ML estimates.

niobium (110) in contact with tantalum pentoxide (111) (B-type pentoxide type); ML-r2SCAN+rVV10 with HSE06 band edges; φ$_{Bn}$ 0.66 eV
titanium aluminide (101) in contact with hafnium oxide (101) (tetragonal zirconia structure); ML-r2SCAN+rVV10 with HSE06 band edges; φ$_{Bn}$ 1.84 eV
aluminum (001) in contact with carbon (111) (diamond structure); ML-r2SCAN+rVV10 with HSE06 band edges; φ$_{Bn}$ 3.97 eV
cadmium (0001) in contact with potassium magnesium fluoride (110) (cubic perovskite type); ML-r2SCAN+rVV10 with HSE06 band edges; φ$_{Bn}$ 3.06 eV
cobalt aluminide (110) in contact with titanium dioxide (001) (anatase structure); ML-r2SCAN+rVV10 with HSE06 band edges; φ$_{Bn}$ 0.17 eV
copper (111) in contact with calcium titanate (100) (orthorhombic perovskite type); ML-r2SCAN+rVV10 with HSE06 band edges; φ$_{Bn}$ 0.21 eV
cobalt (0001) in contact with BaO-terminated barium stannate (001) (cubic perovskite type); ML-r2SCAN+rVV10 with HSE06 band edges; φ$_{Bn}$ -0.41 eV
K(110) on Li3PO4(010) (lithiophosphate structure); ML-r2SCAN+rVV10 with HSE06 band edges; φ$_{Bn}$ 2.44 eV
cobalt (0001) in contact with Hf-terminated strontium hafnate (010) (orthorhombic perovskite type); ML-r2SCAN+rVV10 with HSE06 band edges; φ$_{Bn}$ 2.58 eV
CoAl(110) on ZrO2(001) (tetragonal zirconia structure); ML-r2SCAN+rVV10 with HSE06 band edges; φ$_{Bn}$ 1.29 eV
ruthenium aluminide (110) in contact with barium tungstate (101) (scheelite type); ML-r2SCAN+rVV10 with HSE06 band edges; φ$_{Bn}$ 2.20 eV
Mo(110) on WO3(001) (monoclinic tungsten trioxide structure); ML-r2SCAN+rVV10 with HSE06 band edges; φ$_{Bn}$ 0.07 eV
CuAu (101) in contact with alumina (100) (β-gallia structure); ML-r2SCAN+rVV10 with HSE06 band edges; φ$_{Bn}$ 3.12 eV
cobalt (0001) in contact with Ti-terminated lead titanate (100) (tetragonal perovskite type); ML-r2SCAN+rVV10 with HSE06 band edges; φ$_{Bn}$ 0.80 eV
antimony (0001) in contact with Sn-terminated strontium stannate (010) (orthorhombic perovskite type); ML-r2SCAN+rVV10 with HSE06 band edges; φ$_{Bn}$ 1.05 eV
copper (111) in contact with strontium oxide (110) (rock salt type); ML-r2SCAN+rVV10 with HSE06 band edges; φ$_{Bn}$ 1.86 eV